Learned estimates of DFT results for materials that may not exist (not first-principles results):

When C14H16Cl2N4O4 (space group C2/c) is calculated with ML-r2SCAN+rVV10, the estimated band gap is 2.70 eV.